Machine-learning estimates for possibly hypothetical materials

[ML-r2SCAN+rVV10] HfCo2Bi (space group Pmma): formation energy = -0.17 eV/atom
[ML-r2SCAN+rVV10] hexagonal Zr (10-10)/tetragonal BaTiO3 (100) (remark: this method failed a lab check): ideal work of separation = 3.16 J m⁻²
[ML-r2SCANh] NaLi10AgS6 (space group P-3m1): static k value = 10.1
[ML-r2SCAN+rVV10] B-terminated TiB2 (0001) (aluminium diboride structure)/Ag (111) interface (remark: this method failed a lab check): ideal work of separation = 2.82 J m⁻²
[ML-r2SCAN] Sc2Os4Ga3 (space group C2/m): K0 = 193 GPa
[ML-r2SCAN] a-Zr0.57Al0.27Nb0.16O1.95 (remark: a learned potential made the glass): static dielectric constant = 19.9
[ML-r2SCAN+rVV10 with HSE06 band edges] monolayer PtTe2 on IrTe2 (remark: this method failed a lab check): n-type barrier height = 0.74 eV
[ML-r2SCAN with HSE06 band edges] Zr3Si2/α-Ga2O3 (0001) Schottky contact (remark: this method failed a lab check): n-type barrier height = 0.06 eV